- BaCeP2 in I41/amd: ML-r²SCAN formation energy -1.4 eV/atom